These calculated values have been blurred a little, so none is exact

## monoclinic ZrO2, C_O-Y_Zr pair
approximate HSE06 results
remark: C_O–Y_Zr(+5) may not be converged
(+5/+3) level measured from the valence band maximum: 2.13 eV

## HfSiO4 in I41/amd, P_Si-H_i complex
approximate HSE06 results
remark: some electrons of P_Si–H_i(-4) may be the host's own; some electrons of P_Si(-3) may be the host's own
reaction energy gain for P_Si(-3) + H_i(-1) → P_Si–H_i(-4): 0.02 eV

## bixbyite Y2O3, F on O's site next to a vacancy of O
approximate HSE06 results
pair binding energy (F_O(+1) + v_O(+1) → F_O–v_O(+2)): -0.35 eV

## bixbyite In2O3 in Ia-3, substitutional Zr on the In sublattice paired with an In vacancy
approximate HSE06 results
complex binding energy with E_F at the conduction band's bottom: 1.59 eV